Hi all, just a reminder that the ML-estimated work function of AgSNO is 5.39 electronvolts.